Within ML-r2SCAN+rVV10, Ga₉Ge₃₂Te₅₉ glass (at.%) (remark: a learned potential made the glass) is found to have a tensile modulus of 25.7 GPa. Within ML-DFT (r2SCAN), Hf4ZrC5 (I4/m) is found to have a predicted band-gap energy of 0.00 eV.